At the ML-r2SCAN, quasi-harmonic to first order level, tetragonal O2 Pt1 Zn1 (space group P4_2/mmc) shows a r²SCAN orientation-averaged coefficient of linear thermal expansion at room temperature of 2.9 10⁻⁶/K. At the ML-r2SCAN level, orthorhombic Al3 Ge4 Hf13 Ni1 (space group Cmmm) shows a mean linear CTE at room temperature of 8.0 10⁻⁶/K. At the ML-r2SCAN+rVV10, quasi-harmonic to first order level, trigonal Cu6 La2 O12 Sr1 Zn3 (space group P-3m1) shows a r²SCAN orientation-averaged coefficient of linear thermal expansion at room temperature of 5.6 10⁻⁶/K. At the ML-r2SCAN, quasi-harmonic to first order level, AlGaSe3 (space group Ibca) shows a r²SCAN orientation-averaged coefficient of linear thermal expansion at room temperature of 9.8 10⁻⁶/K. According to ML-r2SCAN, quasi-harmonic to first order, tetragonal Cu1 Si2 (space group I4_1/amd) has a r²SCAN orientation-averaged coefficient of linear thermal expansion at room temperature of 12.3 10⁻⁶/K. At the ML-r2SCAN level, tetragonal Si1 Sn1 Ti1 (space group I4/mmm) shows a mean linear CTE at room temperature of 12.3 10⁻⁶/K. According to ML-r2SCAN, quasi-harmonic to first order, tetragonal Al1 Mn4 Ta3 (space group P4/mmm) has a r²SCAN orientation-averaged coefficient of linear thermal expansion at room temperature of 7.8 10⁻⁶/K. At the ML-r2SCAN, quasi-harmonic to first order level, hexagonal Au1 P4 Rh6 (space group P6/mmm) shows a r²SCAN orientation-averaged coefficient of linear thermal expansion at room temperature of 9.6 10⁻⁶/K. At the ML-r2SCAN, quasi-harmonic to first order level, cubic Ho1 S8 Tm6 (space group Fm-3m) shows a r²SCAN orientation-averaged coefficient of linear thermal expansion at room temperature of 10.3 10⁻⁶/K. At the ML-r2SCAN+U level, perovskite GdVO3 shows a mean linear CTE at room temperature of 7.7 10⁻⁶/K. According to ML-r2SCAN+rVV10, quasi-harmonic to first order, rhombohedral As1 Ga1 S1 Zn1 (space group R3m) has a r²SCAN orientation-averaged coefficient of linear thermal expansion at room temperature of 7.0 10⁻⁶/K. According to ML-r2SCAN, quasi-harmonic to first order, triclinic As5 Ge6 Sb9 Te24 (space group P1) has a r²SCAN orientation-averaged coefficient of linear thermal expansion at room temperature of 14.3 10⁻⁶/K.